ML-DFT (PBEsol) predicts that Mg7In2Cu2SiAu12 (P-3m1) has a bulk modulus K of 107 GPa.